Approximate values: calculated results with some random noise added.

When GaP on Si(001) with B incorporated on Si sites at the interface (1.69·10¹⁴ at./cm²) is treated with approximate r²SCAN, the energy relative to the main interface site (in place of Si, in the second atomic layer of Si) is about 0.0 eV.
The value we adopt for the approximate r²SCAN energy relative to the main interface site (in place of Ge, in the first atomic layer of Ge) of carbon replacing germanium or silicon at the interface of Si₀.₅Ge₀.₅ grown on (001)-oriented germanium (1.55·10¹⁴ at./cm²) (remark: the alloy is an ordered stand-in) is 0.03 eV.
The approximate r²SCAN number for the energy relative to the main interface site (in place of Ge, in the interior of Ge) of Sb in place of Ge or Si at the interface of Ge on Si(110) (1.59×10¹⁴ per cm²) is about -0.02 eV.
According to approximate HSE, the energy relative to the main interface site (in place of Ga, in the interior of In0.5Ga0.5P) for the Mg-on-Ga or Mg-on-In substitutional defect at the interface of In₀.₅Ga₀.₅P on (001) GaAs (1.56·10¹⁴ at./cm²) equals 0.17 eV.
